These calculated values have been blurred a little, so none is exact

Calculations on In at a site normally held by Hf with the Sr_Hf substitutional defect as its nearest neighbour in monoclinic HfO2 with approximate HSE06 (remark: the host may rearrange around In_Hf–Sr_Hf(+2); the host may rearrange around In_Hf–Sr_Hf(0)) yield a (+2/0) level measured from the valence band maximum of 0.06 eV.
With approximate HSE06, we obtain for germanium on the zirconium site beside aluminum on the zirconium site in monoclinic ZrO2 a 0/-1 ionization level above the VBM of 1.5 eV.
Calculations on a vacancy of Al next to interstitial H in wurtzite AlN with approximate HSE06 yield a (+1/0) level measured from the valence band maximum of 0.33 eV.